Surrogate-model predictions

ML-r2SCAN+rVV10 run on TaN(100) [Fm-3m] on top of ScGe2(010) [Cmcm] finished: ideal work of separation = 2.7 J/m2
ML-r2SCAN+rVV10 run on PbI2(0001) [P6_3mc] [4H polytype] on top of CdAs2(110) [I4_122] finished: ideal work of separation = 0.4 J/m2